ML-HSE06 hybrid DFT predicts that Mg₃BN₃ in P6₃/m has an estimated minimum direct band gap of 3.48 eV.

ML-r²SCAN+rVV10 gives Pb(SeH)I in P6₃mc an estimated minimum direct band gap of 2.27 eV.

ML-HSE06 hybrid DFT predicts that Pd5Ga4O16 in P2 has an estimated minimum direct band gap of 2.48 eV.

ML-HSE06 hybrid DFT predicts that SrAgSbSe₃ in C2/c has an estimated minimum direct band gap of 1.52 eV.

ML-r2SCAN meta-GGA predicts that CsBaS₃O₆ in Pnma has an estimated minimum direct band gap of 1.67 eV.

ML-r²SCAN+U predicts that TlFe₇Cr₁₂O₄₈ in P1 has an estimated minimum direct band gap of 2.06 eV.

ML-HSE06 hybrid DFT gives Cs₂MnP₄O₁₂ in P2₁/c an estimated minimum direct band gap of 5.69 eV.

ML-HSE06 hybrid DFT predicts that Ba3BP3O12 in Ibca has an estimated minimum direct band gap of 6.87 eV.

ML-HSE06 hybrid DFT gives SrBr₂F₈ in I-4 an estimated minimum direct band gap of 5.24 eV.

ML-r2SCAN meta-GGA gives Ba₃ScBN₄ in C2 an estimated minimum direct band gap of 1.62 eV.

ML-r²SCAN+U+rVV10 gives MnSnBr4 in Ia-3d an estimated minimum direct band gap of 2.88 eV.

ML-r²SCAN+rVV10 gives Li₄B₂O₅ in C2/c an estimated minimum direct band gap of 5.97 eV.

ML-HSE06 hybrid DFT gives MgLaAgS₃ in P2₁/m an estimated minimum direct band gap of 2.02 eV.

ML-HSE06 hybrid DFT gives Sr₂Zn₃CdO₆ in I-42d an estimated minimum direct band gap of 2.74 eV.

ML-HSE06 hybrid DFT gives KLiV₂O₆ in Pccm an estimated minimum direct band gap of 4.54 eV.

ML-HSE06 hybrid DFT predicts that LuF₃ in Pnnm has an estimated minimum direct band gap of 9.52 eV.

ML-HSE06 hybrid DFT predicts that LiSr₂Al(CN₂)₄ in P2₁2₁2₁ has an estimated minimum direct band gap of 5.52 eV.

ML-HSE06 hybrid DFT gives C2H6ClCuSe in P21/c an estimated minimum direct band gap of 4.23 eV.

ML-HSE06 hybrid DFT gives Li₂FeF₅ in C2/c an estimated minimum direct band gap of 5.01 eV.

ML-r2SCAN meta-GGA gives PbPdMo₂O₈ in P-3 an estimated minimum direct band gap of 1.96 eV.

ML-HSE06 hybrid DFT gives Mg₂InIrO₆ in R3 an estimated minimum direct band gap of 1.36 eV.

ML-HSE06 hybrid DFT gives Na₃RhH₆ in P-4m2 an estimated minimum direct band gap of 4.35 eV.

ML-HSE06 hybrid DFT gives Tb₂BaTe₄ in Fd-3m (remark: 4f levels left out) an estimated minimum direct band gap of 1.90 eV.

ML-HSE06 hybrid DFT gives ThCu2H3C2I2N4 in C2/c an estimated minimum direct band gap of 3.62 eV.